# Surrogate-model predictions for materials that may not exist (not simulated directly)

Crystal & Space group & Functional & Rms Fermi velocity [×10⁵ m/s] \\
\hline
Au2 Pd2 Rh1 & C2/m, No. 12 & ML-DFT (r2SCAN) & 4.30 \\
C1 O3 V2 Y6 & Fdd2, No. 43 & ML-DFT (r2SCAN) & 1.80 \\
Mg3 Se1 Sn1 & P21/m, No. 11 & ML-DFT (r2SCAN) & 5.08 \\
Rh1 Ti1 Zn1 Zr1 & I-4m2, No. 119 & ML-DFT (r2SCAN) & 2.78 \\
Al5 Cr4 Rh1 & P4/mmm, No. 123 & ML-DFT (r2SCAN) & 3.34 \\
Al8 Co2 Zr1 & Immm, No. 71 & ML-DFT (r2SCAN) & 4.70 \\
Cu1 Ga4 Ru2 Sr1 & R-3m, No. 166 & ML-DFT (r2SCAN) & 5.05 \\
Cu1 Pt3 Y1 & I4mm, No. 107 & ML-DFT (r2SCAN) & 4.53 \\
Au4InSn12 & Im-3 & ML-DFT (r2SCAN) & 5.73 \\
Al2 Pd5 Pt1 & Pbam, No. 55 & ML-DFT (r2SCAN) & 3.84 \\
Fe5 Sb1 Sc6 & Immm, No. 71 & ML-DFT (r2SCAN) & 2.83 \\
Ag2 Ni4 Rh3 Zn1 & P-4m2, No. 115 & ML-DFT (r2SCAN) & 3.79 \\
P1 Pt1 Ti2 & P4/mmm, No. 123 & ML-DFT (r2SCAN) & 3.77 \\
Ca2 Ga1 Pd3 Si4 & C2/m, No. 12 & ML-DFT (r2SCAN) & 6.82 \\
Y7Ga5Co3Ni5 & P63mc & ML-DFT (r2SCAN) & 1.83 \\
Cr20 Cu3 Mn5 Ni2 Te40 & Cm, No. 8 & ML-DFT (r2SCAN) & 2.61 \\
LaMgRhSn2 & P4/nmm & ML-DFT (r2SCAN) & 5.72 \\
Ag11 Fe8 Mg10 Y1 & R-3m, No. 166 & ML-DFT (r2SCAN) & 3.54 \\
Au1 Bi1 La1 & P63/mmc, No. 194 & ML-r²SCAN+rVV10 & 3.51 \\
Ag9 Ga3 Ni2 Zr6 & P3m1, No. 156 & ML-DFT (r2SCAN) & 2.89 \\
Eu1 Ge2 Ru2 & I4/mmm, No. 139 & ML-DFT (r2SCAN) & 3.24 \\
Ca4 Ni1 Sn8 & Cmce, No. 64 & ML-DFT (r2SCAN) & 6.04 \\
LaScCu2Ni9Mo & P6/mmm & ML-DFT (r2SCAN) & 2.44 \\
Cu5 Pd11 & Pm-3m, No. 221 & ML-DFT (r2SCAN) & 3.97 \\